Calculated results with some random noise added

At the approximate HSE06 level, N on O's site next to Sr on Hf's site in monoclinic HfO2 shows a E(+3/+2) − E_VBM of 1.13 eV.
At the approximate HSE06 level, Ga on Zr's site next to Si on Zr's site in monoclinic ZrO2 (remark: the host may rearrange around Ga_Zr–Si_Zr(+1); the host may rearrange around Ga_Zr–Si_Zr(+2)) shows a thermodynamic charge transition level (+2/+1) from the valence band of 0.5 eV.